Surrogate-model predictions

sinoite (disilicon dinitride oxide), substitutional Ge on the Si site neighboring a missing O atom
functional: surrogate HSE06
binding energy (positive if they attract) (between neutral defects): 1.32 eV

carbon (space group Fd3̄m, No. 227), Sr on a lattice site neighboring a H interstitial defect
functional: estimated HSE06
remark: shallow levels aren't counted
transition level above valence band (+2/+1): 0.27 eV